# Approximate values from a learned model (not first-principles results)

Q: What does ML-r²SCAN+rVV10 give for As₃La₄Te₃Y₂ in No. 44?
A: The magnetic moment per atom is 0.000 μ_B/atom.

Q: What does ML-r²SCAN with HSE06 band edges give for Cd₂SeTe (110) with a NbPt₂ overlayer (remark: this method failed a lab check)?
A: The Φ_Bp is 1.20 eV.